Calculated results with some random noise added

Compound  Space group  Case  Functional  Remark  Result
β-Ga2O3  C2/m  Li on Ga's site next to interstitial H  approximate HSE06  -  binding energy (positive if they attract) (Fermi level at mid-gap) 1.33 eV
c-In2O3  -  complex formed by Sn at the In position and an interstitial F atom (Sn_{In}–F_{i})  approximate HSE06  F_i can rearrange into a lower defect  binding energy (positive if they attract) (Fermi level at the conduction band's bottom) 0.63 eV
monoclinic ZrO2  P21/c  complex formed by Cl at the O position and Mg at the Zr position (ClO–MgZr)  approximate HSE06  the host may rearrange around Cl_O(+3)  binding energy (positive if they attract) (Cl_O(+3) + Mg_Zr(0) → Cl_O–Mg_Zr(+3)) 1.11 eV
4H-SiC  -  complex formed by B at the Si position and an interstitial O atom (B_{Si}–O_{i})  approximate HSE06  B_Si–O_i(+1) can rearrange into a lower defect; B_Si–O_i can rearrange into a lower defect  binding energy (positive if they attract) (Fermi level at the valence band's top) 2.05 eV
wurtzite GaN  P63mc  complex formed by Sn at the Ga position and an interstitial H atom (Sn_{Ga}–H_{i})  approximate HSE06  -  binding energy (positive if they attract) (Fermi level at the valence band's top) 0.1 eV
wurtzite ZnO  -  complex formed by Al at the Zn position and Sn at the Zn position (AlZn–SnZn)  approximate HSE06  -  binding energy (positive if they attract) (Fermi level at the conduction band's bottom) 0.1 eV
zinc-blende InP  -  complex formed by S at the P position and Si at the In position (SP–SiIn)  approximate HSE06  -  binding energy (positive if they attract) (S_P(+1) + Si_In(+1) → S_P–Si_In(+2)) -0.62 eV
2H-MoS2  P63/mmc  sulfur divacancy (VS–VS)  approximate HSE06  -  binding energy (positive if they attract) (between neutral defects) 0.12 eV
monoclinic HfO2  P21/c  complex formed by Sc at the Hf position and W at the Hf position (ScHf–WHf)  approximate HSE06  -  binding energy (positive if they attract) (Sc_Hf(-1) + W_Hf(-1) → Sc_Hf–W_Hf(-2)) -0.29 eV
diamond (C)  -  P-vacancy complex (PC–VC)  approximate HSE06  -  binding energy (positive if they attract) (P_C(+1) + v_C(0) → P_C–v_C(+1)) 3.63 eV
w-AlN  -  complex formed by S at the N position and Ti at the Al position (SN–TiAl)  approximate HSE06  -  binding energy (positive if they attract) (S_N(+1) + Ti_Al(-1) → S_N–Ti_Al(0)) 1.3 eV
monoclinic ordered Hf0.5Zr0.5O2  Pc  complex formed by Al at the Zr position and Ti at the Hf position (AlZr–TiHf), an ordered alloy  approximate HSE06  -  binding energy (positive if they attract) (between neutral defects) 0.04 eV
C-type Sc2O3  -  complex formed by Zr at the Sc position and the O vacancy (ZrSc–VO)  approximate HSE06  -  binding energy (positive if they attract) (Zr_Sc(+1) + v_O(0) → Zr_Sc–v_O(+1)) -0.14 eV
rutile SnO2  -  complex formed by Ga at the Sn position and Nb at the Sn position (GaSn–NbSn)  approximate HSE06  -  binding energy (positive if they attract) (Ga_Sn(-1) + Nb_Sn(+1) → Ga_Sn–Nb_Sn(0)) 0.56 eV
CuAu-I ordered In0.5Ga0.5As  P-4m2  complex formed by S at the As position and an interstitial H atom (S_{As}–H_{i}), an ordered alloy  approximate HSE06  -  binding energy (positive if they attract) (between neutral defects) 0.12 eV
3C-GaP  -  complex formed by Zn at the Ga position and the Ga vacancy (ZnGa–VGa)  approximate HSE06  Zn_Ga–v_Ga(0) can rearrange into a lower defect; the host may rearrange around Zn_Ga–v_Ga(0); Zn_Ga–v_Ga can rearrange into a lower defect; v_Ga can rearrange into a lower defect  binding energy (positive if they attract) (Fermi level at the valence band's top) 0.88 eV